Estimated by a model fitted to DFT

Calculations on a CuZn(110) coating on Ta-terminated ε-Fe2N-structured Ta₂N(0001) with ML-estimated r²SCAN+rVV10 (remark: this method has passed no lab check, and failed one on pairs that react) yield a work of separation of 4.2 J/m².
Calculations on the CrBr₃(0001)/AlN(0001)A interface with ML-estimated r²SCAN+rVV10 yield a work of separation of 0.3 J/m².
Calculations on the CoGe(110)/tetragonal MoO₂(001) interface with ML-estimated r²SCAN+rVV10 yield a work of separation of 1.8 J/m².
Calculations on the Be(101̄1)/BaMgF₄(010) interface with ML-estimated r²SCAN+rVV10 (remark: this method failed a lab check: work of separation) yield a work of separation of 0.6 J/m².
With ML-estimated r²SCAN+rVV10, we obtain for the Mo₃Te₄(101̄1)/LiOH(001) interface (remark: this method failed a lab check: work of separation) a work of separation of 0.3 J/m².
With ML-estimated r²SCAN+rVV10, we obtain for the tetragonal MoO₂(100)/RbLuSe₂(112̄0) interface (remark: this method failed a lab check: work of separation) a work of separation of 0.7 J/m².
With ML-estimated r²SCAN+rVV10, we obtain for the Sr₃GeO(100)/cubic GeTe(110) interface a work of separation of 1.3 J/m².
Calculations on the NiAs(101̄0)/CaNb₂O₄(010) interface with ML-estimated r²SCAN+rVV10 (remark: this method failed a lab check: work of separation) yield a work of separation of 1.4 J/m².